Within ML-HSE06 hybrid DFT, NiNbF6 [P-1] is found to have an electronic polarisability of 8.2 Å³ per formula unit. Within ML-r²SCAN+U and HSE06, SrMnGeO5 [P43] is found to have an electronic polarisability of 12.2 Å³ per formula unit.